Machine-learning estimates, not calculations

ML-predicted HSE06 gives Mg at a site normally held by Ga paired with substitutional La on the Ga site at nearest-neighbour distance in InGaZnO4 in P2/m (an ordered alloy) a neutral complex dissociation energy of 0.43 eV.
ML-HSE06 predicts that Be at a site normally held by Al immediately neighbouring one Mg atom in place of a host Al atom in α-Al2O3 has an energy gain upon Be_Al(+1) + Mg_Al(0) → Be_Al–Mg_Al(+1) of 0.75 eV.
ML-estimated HSE06 gives a Fe atom at an interstitial site beside Ta on the Si site in β-Si3N4 a binding energy of the complex formed via Ta_Si(-1) + Fe_i(-2) → Ta_Si–Fe_i(-3) of 1.24 eV.
ML-predicted HSE06 predicts that Ga on N's site next to a vacancy of Ga in wurtzite GaN has a complex binding energy with E_F at the valence band's top of 6.11 eV.
ML-estimated HSE06 predicts that the Fe_Ga-Mo_Ga pair in beta-Ga2O3 in C2/m has a binding energy (positive if they attract) (Fermi level at mid-gap) of 0.06 eV.
ML-estimated HSE06 gives substitutional N on the O sublattice paired with a Sc atom occupying a Cu site in cuprite Cu2O a binding energy, neutral complex from neutral partners of 1.89 eV.
estimated HSE06 predicts that I on the Si site paired with a Si vacancy in the -1 charge state in SiC (4H) has a diffusion barrier of 5.12 eV.
ML-estimated HSE06 predicts that the Re_C-Sn_C pair in C in Fd-3m (remark: shallow levels aren't counted) has a transition level above valence band (+3/+2) of 1.04 eV.
ML-estimated HSE06 gives a complex of Cu substituting for Si and a N atom at an interstitial site in zinc-blende SiGe (an ordered alloy) a reaction energy gain for Cu_Si(-1) + N_i(-1) → Cu_Si–N_i(-2) of 0.67 eV.
surrogate HSE06 gives the Ca_Si-N_O complex in α-quartz SiO2 (remark: shallow levels aren't counted) a ε(-1/-2) measured down from the conduction band edge of 2.92 eV.
surrogate r²SCAN predicts that vanadium migration by the interstitial mechanism in AlN in P63mc (wurtzite, charge +3) has a migration barrier of 2.16 eV.
ML-estimated HSE06 gives Cu on the Hf sublattice with the K-on-Hf substitution as its nearest neighbour in m-HfO2 an energy lowering upon pairing, Cu_Hf(-1) + K_Hf(-3) → Cu_Hf–K_Hf(-4) of 0.79 eV.